Estimated by a model fitted to DFT

ferroelectric orthorhombic HfO2, Al-Mn pair (Al_Hf–Mn_Hf) by ML-predicted HSE06 (remark: shallow levels aren't counted) → E(2-/3-) - E_VBM 3.31 eV
4H-SiC, In-N pair (In_C–N_Si) by surrogate HSE06 → E_bind (> 0 is attractive) for EF at midgap 2.77 eV
monoclinic ZrO2 in P21/c, interstitial Cr next to interstitial H by surrogate HSE06 (remark: shallow levels aren't counted) → E(0/1-) - E_VBM 4.35 eV
gallium nitride (GaN), Ta-vacancy pair (Ta_Ga–V_Ga) by ML-estimated HSE06 → E_bind (> 0 is attractive) for EF at midgap 2.56 eV
beta-Ga2O3 in C2/m, no. 12, N-Na pair (N_O–Na_Ga) by ML-estimated HSE06 → E_bind (> 0 is attractive) for N_O•• + Na_Ga× -> (N_O–Na_Ga)•• 3.2 eV
theta-Al2O3 in C2/m, no. 12, Si-Ni pair (Si_Al–Ni_i) by ML-estimated HSE06 → E_bind (> 0 is attractive) for neutral pair from neutral constituents 0.69 eV
alpha-quartz SiO2 in P3_221, no. 154, As-B pair (As_Si–B_Si) by surrogate HSE06 → E_bind (> 0 is attractive) for As_Si• + B_Si× -> (As_Si–B_Si)• 0.28 eV
diamond cubic Si in Fd-3m, Bi on Si's site next to interstitial Li by ML-estimated HSE06 → E_bind (> 0 is attractive) for neutral pair from neutral constituents 0.18 eV
zinc blende Si0.5Ge0.5, Na-Cu pair (Na_Si–Cu_i), ordered alloy phase by ML-estimated HSE06 → E_bind (> 0 is attractive) for neutral pair from neutral constituents 1.75 eV
ordered Hf0.5Zr0.5O2 in Pc, no. 7, Ca-Mg pair (Ca_Hf–Mg_Hf), ordered alloy phase by ML-HSE06 (remark: shallow levels aren't counted) → E(2-/4-) - E_VBM 1.84 eV
magnesium oxide (MgO), vacancy-Cr pair (V_Mg–Cr_i) by ML-HSE06 → E_bind (> 0 is attractive) for neutral pair from neutral constituents 9.65 eV
diamond (C), In-O pair (In_C–O_C) by ML-HSE06 → E_bind (> 0 is attractive) for In_C′ + O_C• -> (In_C–O_C)× 4.97 eV
hexagonal La2O3 in P-3m1, no. 164, Y-Zn pair (Y_La–Zn_La) by surrogate HSE06 → E_bind (> 0 is attractive) for Y_La× + Zn_La′′′ -> (Y_La–Zn_La)′′′ 0.19 eV
rutile GeO2 in P4_2/mnm, no. 136, vacancy-assisted diffusion of substitutional Br on O sites, q=+1 by ML-r²SCAN → migration barrier 3.64 eV